We used a machine-learned model to estimate what the named method would give for every value below; these are not calculations or measurements. Some random noise has been added.

We consider an interface between Eu (bcc) and SiGe(001) containing B on a host lattice site (remark: an idealized interface), for which the estimated r2SCAN segregation energy per dopant atom is -1.0 eV.
Q: What is the estimated r2SCAN+rVV10 film-substrate work of separation (including relaxation, with the impurity remaining on the surface where it is more stable) for the In(101)/NbSi2(0001) (C40 structure) junction incorporating a sheet density of 1.1e15 B atoms per cm² (remark: this method has passed no lab check, and failed one on pairs that react)? A: about 1.36 J/m2.
The table lists the estimated HSE06 association energy (energy released on pairing, with all species neutral) for the 1NN complex of interstitial Cu with Sr at a site normally held by Ge in Ge (Fd-3m) as 2.09 eV.
For a single Ag interstitial at the interface of PtGe2 (CaCl2 type) on Ge(001) (remark: an idealized interface), the estimated r2SCAN dopant segregation energy is -2.1 eV.
System: one Ru atom in place of a host Si atom paired with Ru occupying one Si site at nearest-neighbour distance in SiGe (F-43m); functional: estimated HSE06; association energy (energy released on pairing, with all species neutral): 0.4 eV.
Going by estimated r2SCAN, the relaxed work of adhesion for Na(110) deposited over 8.8 Cl atoms per square nanometre on Sc2O3(110) (bixbyite structure) (remark: not checked against measurements) should be 0.9 J/m2.
For reference, the estimated HSE06 defect-pair binding energy for Ru at an interstitial site next to the Al_i defect in zinc-blende AlAs (remark: all defects neutral) is 0.9 eV.
